Output of a DFT surrogate:

ML-DFT-HSE06 run on C6F12O2 (P-1), F vacancy defect (Vac(F)) (remark: further charges may be stable) finished: (0/-) defect level below the bottom of the conduction band = 1.9 eV
ML-r2SCAN+rVV10 with HSE06 band edges run on Rb2Ag2PaTe4 (C2/m), Ag antisite on the Rb site (Ag(Rb)) (remark: further charges may be stable) finished: (0/-) defect level below the bottom of the conduction band = 0.4 eV